Estimates only: a machine-learned model predicted what each named method would give, and no value below is a calculation or measurement. Some random noise has been added.

Entry for the Hf-on-W substitution in the first coordination shell of a single Au atom replacing W in 1L-WSe₂: surrogate HSE06 neutral-state binding energy = about 1.3 eV.
Q: What is the surrogate r2SCAN segregation energy for Te occupying one Ge site at the boundary between Ge(001) and a film of YCu₂ (relaxed from COD 2310298) (remark: an idealized interface)? A: -2.85 eV.
The entry for an interstitial Zr atom attached to a vacant site bordered by one Se in substitutional positions in diamond cubic Si (Fd-3m) records the surrogate HSE06 incremental binding energy (separate cluster and interstitial minus the combined complex, all neutral) as 3.06 eV.
The short answer is that the surrogate r2SCAN+rVV10 work of separation after relaxation for a film of Ag(111) on C40-structured VSi₂(112̄1) with Mn at 5.7 atoms per nm² at the interface (remark: this method has passed no lab check, and failed one on pairs that react) is 2.3 J/m2.
If surrogate HSE06 is used for a vacancy of C next to interstitial Zn in 4H-SiC (P63mc), the resulting binding energy (positive if they attract) (between neutral defects) is 4.7 eV.
